Surrogate-model predictions

| formula | theory | remark | result |
|---|---|---|---|
| tetragonal TaMoN(001)/hexagonal SrPd₅(10-10) interface | estimated r2SCAN+rVV10 | - | interface separation energy 2.42 J/m² |
| orthorhombic TiSi(110)/rhombohedral InF₃(10-14) interface | estimated r2SCAN+rVV10 | this method failed a lab check: work of separation | interface separation energy 1.95 J/m² |
| orthorhombic CaTiO₃(010)/kesterite-type Cu₂ZnSnS₄(001) interface | estimated r2SCAN+rVV10 | - | interface separation energy 1.18 J/m² |
| NaCl-type InTe(100)/hexagonal SrPd₅(10-10) interface | estimated r2SCAN+rVV10 | - | interface separation energy 2.17 J/m² |
| tetragonal Mo₂B(001)/cubic HoTl(100) interface | estimated r2SCAN+rVV10 | - | interface separation energy 4.12 J/m² |
| P63/mmc Cd(10-11) on I41/amd Sn(101) | estimated r2SCAN+rVV10 | - | interface separation energy 1.09 J/m² |
| cubic TiW(111) [bcc (111)]/trigonal Ni₂In₃(0001) interface | estimated r2SCAN+rVV10 | - | interface separation energy 4 J/m² |
| RuAl(110) on MgB-ended MgB2(10−14) (aluminium diboride structure) | estimated r2SCAN+rVV10 | this method has passed no lab check, and failed one on pairs that react | work of interfacial separation per unit area 3.13 J/m² |
| P21/c ZrO2(110) on F-43m BeS(110) | estimated r2SCAN+rVV10 | - | interface separation energy 0.81 J/m² |
| Rh(111)/NiGe(111) interface | estimated r2SCAN+rVV10 | this method has passed no lab check, and failed one on pairs that react | work of interfacial separation per unit area 3.91 J/m² |
| Ni(001)/ZrSi(210) interface | estimated r2SCAN+rVV10 | this method has passed no lab check, and failed one on pairs that react | work of interfacial separation per unit area 3.98 J/m² |
| orthorhombic ScGe₂(010)/orthorhombic Rb₂S₃(010) interface | estimated r2SCAN+rVV10 | this method failed a lab check: work of separation | interface separation energy 2.01 J/m² |
| Cmcm YSi(010) on P63/mmc Ru(10-11) | estimated r2SCAN+rVV10 | - | interface separation energy 3.14 J/m² |
| tetragonal AgGaSe₂(101)/cubic FeSi(110) interface | estimated r2SCAN+rVV10 | - | interface separation energy 1.61 J/m² |
| hexagonal AuSn(10-11)/Fe2P-type Pd₂Si(10-10) interface | estimated r2SCAN+rVV10 | - | interface separation energy 2.28 J/m² |
| tetragonal TaP(001)/hexagonal WS₂(0001) interface | estimated r2SCAN+rVV10 | this method failed a lab check: work of separation | interface separation energy 1.9 J/m² |
| anti-ThCr2Si2-type Gd₂BiO₂(103)/orthorhombic SrN₆(001) interface | estimated r2SCAN+rVV10 | this method failed a lab check: work of separation | interface separation energy 0.75 J/m² |
| cubic FeRh(110)/cubic Ti₂C(110) interface | estimated r2SCAN+rVV10 | - | interface separation energy 3.77 J/m² |
| Pm-3n Mo3Si(111) on P63/mmc Hf(0001) | estimated r2SCAN+rVV10 | - | interface separation energy 4.47 J/m² |
| cubic Ta₃Al₂C(100)/orthorhombic CaSO₄(010) interface | estimated r2SCAN+rVV10 | this method failed a lab check: work of separation | interface separation energy 1.14 J/m² |
| orthorhombic CrB(010)/hexagonal YCu₅(10-10) interface | estimated r2SCAN+rVV10 | - | interface separation energy 3.39 J/m² |
| tetragonal Zr₂Ni(110)/tetragonal BaTe₃(100) interface | estimated r2SCAN+rVV10 | this method failed a lab check: work of separation | interface separation energy 3.03 J/m² |
| Al₃Sc(111)/Pd-terminated PdCoO₂(0001) interface | estimated r2SCAN+rVV10 | this method has passed no lab check, and failed one on pairs that react | work of interfacial separation per unit area 5.17 J/m² |
| Co2Si-type Ni₂Ge(100)/cubic FeCo(110) interface | estimated r2SCAN+rVV10 | - | interface separation energy 3.5 J/m² |
| trigonal SiTe₂(0001)/monoclinic Nb₂Se(100) interface | estimated r2SCAN+rVV10 | - | interface separation energy 1.44 J/m² |
| Pm-3m Ti3AlC(111) on Cmcm VB(010) | estimated r2SCAN+rVV10 | - | interface separation energy 5.23 J/m² |
| C11b TaNi₂(110)/orthorhombic CdP₂(100) interface | estimated r2SCAN+rVV10 | this method failed a lab check: work of separation | interface separation energy 2.01 J/m² |
| tetragonal Sn(110)/orthorhombic ScGe(111) interface | estimated r2SCAN+rVV10 | - | interface separation energy 1.28 J/m² |
| orthorhombic Ni₂Si(100)/tetragonal Ti₃Ge(110) interface | estimated r2SCAN+rVV10 | - | interface separation energy 4.03 J/m² |
| W(110)/Ta-terminated TaB₂(0001) interface | estimated r2SCAN+rVV10 | this method has passed no lab check, and failed one on pairs that react | work of interfacial separation per unit area 5.9 J/m² |
| rhombohedral Ni₃C(10-14)/monoclinic LuNbO₄(110) interface | estimated r2SCAN+rVV10 | this method failed a lab check: work of separation | interface separation energy 1.47 J/m² |
| hexagonal Zn(0001)/tetragonal Sr₂ZnN₂(001) interface | estimated r2SCAN+rVV10 | this method failed a lab check: work of separation | interface separation energy 0.97 J/m² |